| compound | space group | method | result |
|---|---|---|---|
| K2MnCr10CdS14 | Amm2, orthorhombic | ML-hybrid DFT (HSE06) | refractive index (RI) 2.67 |
| Zr5In4Ge2C5 | P6_3/mmc, hexagonal | ML-DFT (r2SCAN) | interband imaginary permittivity ε″ at 5 eV 9.9 |